Estimates for ideal, clean interfaces

According to ML-r2SCAN+rVV10, AgMg(110) bonded to Ti-terminated 211 MAX-structured Ti2SC(0001) (remark: this method has passed no lab check, and failed one on pairs that react) has a work of separation of 2.85 J/m^2.
At the ML-r2SCAN+rVV10 level, cubic Ge(111)/trigonal Nd2O2S(0001) shows a work of separation of 0.76 J/m^2.
According to ML-r2SCAN+rVV10, W(100) [Im-3m]/cubic TbMg(100) has a work of separation of 3.49 J/m^2.
At the ML-r2SCAN+rVV10 level, tetragonal CdAs2(110)/orthorhombic CaH2(001) shows a work of separation of 0.91 J/m^2.
According to ML-r2SCAN+rVV10, P-3m1 SrMg2As2(10-11) on P63mc CdBr2(0001) has a work of separation of 0.25 J/m^2.
At the ML-r2SCAN+rVV10 level, trigonal HfTe2(0001)/tetragonal Ca4Sb2O(001) (remark: this method failed a lab check: work of separation) shows a work of separation of 0.43 J/m^2.
According to ML-r2SCAN+rVV10, P63/mmc Hf(0001) on P4mm BaTiO3(100) (remark: this method failed a lab check: work of separation) has a work of separation of 3.13 J/m^2.
According to ML-r2SCAN+rVV10, cubic PrPt2(111)/orthorhombic YSi(111) has a work of separation of 2.6 J/m^2.
At the ML-r2SCAN+rVV10 level, Pm-3m AuZn(100) on F-43m TmNiSb(100) (remark: this method failed a lab check: work of separation) shows a work of separation of 2.38 J/m^2.
According to ML-r2SCAN+rVV10, cubic Ag(111)/monoclinic ZrSe3(001) (remark: this method failed a lab check: work of separation) has a work of separation of 0.93 J/m^2.
According to ML-r2SCAN+rVV10, cubic Ni3Si(100)/cubic Pt(111) has a work of separation of 4.95 J/m^2.
At the ML-r2SCAN+rVV10 level, cubic Ca3SnO(100)/cubic CdO(100) shows a work of separation of 1.27 J/m^2.